Approximate values from a learned model for materials that may not exist

When ZnPtO3 [R-3] is calculated with ML-r2SCAN, the mean κ_lat at room temperature with no phonon–isotope scattering (r2SCAN phonon BTE) is 12.1 W/(m·K).
When MgAl2SiP2N2 [P-1] (at 300 K) is calculated with ML-r2SCAN, the lattice thermal conductivity κ_l in the absence of isotopic disorder is 36 W/(m·K).